Estimated by a model fitted to DFT

ML-predicted HSE06 gives the Ca-on-Ga substitution adjacent to Ta at a site normally held by Ga in wurtzite GaN a binding energy, neutral complex from neutral partners of 3.2 eV.
ML-HSE06 gives Be occupying one Si site immediately neighbouring substitutional Be on the Si site in α-quartz SiO2 (remark: shallow levels aren't counted) a thermodynamic -3/-4 level above the valence band of 4.87 eV.